Estimates, from a fitted model

# ML-estimated elastic stiffness constant C11 [GPa]; ML-estimated highest phonon frequency [cm-1]; ML-estimated thermal conductivity λ [W/(cm K)]; ML-estimated energy of formation [eV/atom]; ML-estimated Debye temperature Θ_D [kelvin]
Ba3CrSb2O9 = 200 763 0.0209 -2.51 380
FeIn2Ba4Se3S5 = 72 335 0.0094 -1.65 220
P4/n ZrCl4O12 = 45.5 1132 0.0219 -0.57 260
Li3Sb2Pb2O16Cl3 = 67 996 0.0110 -0.97 270
Nb0.36Al0.64 = 250 421 0.175 -0.40 510
Nb0.3Yb0.7 intermetallic = 62 168 0.0450 0.02 150
Pd0.81Ru0.19 intermetallic = 269 211 0.471 0.07 320
thallium zinc fluoride TlZnF3 = 127 400 0.0175 -2.32 290
indium selenide In0.98Se0.02 = 48.7 120 0.453 -0.05 120
Fe0.11Ni0.89 intermetallic = 258 298 1.06 -0.07 460
Ca3Sb2CoO9 = 228 745 0.0279 -2.42 500
Mn0.57Fe0.43 = 164 314 0.124 -0.03 430
TeCeV (Im-3m, No. 229) = 99 226 0.0274 -0.95 210
Al2Zn3Ge3Se12 = 61 382 0.0151 -0.71 250
P6/mmm LaMn5 = 101 260 0.0309 -0.08 300
Gd0.94Dy0.06 = 67 123 0.064 -0.08 180
barium magnesium selenide Ba4MgSe5 (I4/m, No. 87) = 75 214 0.0146 -2.14 210
Yb2Ga10Os3 intermetallic = 188 265 0.107 -0.41 270
Ni0.98Co0.02 intermetallic (Fm-3m, No. 225) = 257 298 1.54 -0.01 470
chromium gallium oxide Cr1.82Ga0.18O3 = 358 690 0.090 -2.35 680
KMnC6N3O3 = 48.6 2028 0.0289 -0.49 270
lithium lutetium sulfide LiLuS2 = 114 331 0.0352 -2.08 300
Fe2.925Sr0.081Mg0.069Al0.38Y1.52Ge3O12 = 222 862 0.0258 -2.33 500
cesium cobalt sulfide CsCoS2 = 55 448 0.0230 -0.88 200
manganese zinc sulfide Mn0.59Zn0.41S = 93 338 0.0304 -1.00 300
TaCu intermetallic = 229 204 0.405 0.01 300
thallium phosphide = 83 297 0.071 0.00 200
rubidium silver bismuth chloride = 43.1 276 0.00433 -1.48 160
Fm-3m Rb2AgBiBr6 = 40.5 181 0.00374 -1.22 140
Ca7NiO8 = 220 499 0.059 -2.97 610
potassium rubidium tungsten oxide K3RbW2O8 = 48.7 949 0.0129 -2.34 210
Ge3Bi2Si3O12 = 159 1038 0.0316 -2.20 370